ML-r²SCAN+rVV10 with HSE06 band edges predicts that fcc Pd(110) deposited on fluorite ThO2(111) (remark: this method failed a lab check) has a hole Schottky barrier of 2.85 eV.

ML-r²SCAN+rVV10 with HSE06 band edges gives orthorhombic TiSi(110) deposited on cubic ZnAl2O4(100) (remark: this method failed a lab check) a hole Schottky barrier of 3.94 eV.

ML-r²SCAN+rVV10 with HSE06 band edges predicts that tetragonal CuAl2(101) deposited on orthorhombic AgCu2PS4(010) (remark: this method failed a lab check) has a hole Schottky barrier of 1.07 eV.

ML-r²SCAN+rVV10 with HSE06 band edges gives tetragonal Hf3Ge2(110) deposited on tetragonal Bi2O2Se(103) (remark: this method failed a lab check) a hole Schottky barrier of 1.38 eV.

ML-r²SCAN+rVV10 with HSE06 band edges gives Pm-3m CoGa(110) on Pm-3m PbTiO3(100) (remark: this method failed a lab check) a hole Schottky barrier of 2.15 eV.

ML-r²SCAN+rVV10 with HSE06 band edges predicts that hexagonal Zr(10-11) deposited on monoclinic Ag2SiS3(001) (remark: this method failed a lab check) has a hole Schottky barrier of 1.66 eV.

ML-r²SCAN+rVV10 with HSE06 band edges predicts that Cmcm ScSi(010) on R-3m KLaTe2(0001) (remark: this method failed a lab check) has a hole Schottky barrier of 1.35 eV.

ML-r²SCAN+rVV10 with HSE06 band edges gives C15 ZrW2(110) deposited on rhombohedral CdCN2(01-12) (remark: this method failed a lab check) a hole Schottky barrier of 2.03 eV.

ML-r²SCAN+rVV10 with HSE06 band edges gives kagome CoSn(0001) deposited on tetragonal SrS2(001) (remark: this method failed a lab check) a hole Schottky barrier of 0.76 eV.

ML-r²SCAN+rVV10 with HSE06 band edges gives orthorhombic HfSi(110) deposited on cubic CdTe(100) (remark: this method failed a lab check) a hole Schottky barrier of 0.84 eV.

ML-r²SCAN+rVV10 with HSE06 band edges predicts that tetragonal SrGa4(112) deposited on trigonal SrSb2O6(11-20) (remark: this method failed a lab check) has a hole Schottky barrier of 4.15 eV.

ML-r²SCAN+rVV10 with HSE06 band edges gives tetragonal Nb5Si3(110) deposited on PbFCl-type LaSF(001) (remark: this method failed a lab check) a hole Schottky barrier of 2.52 eV.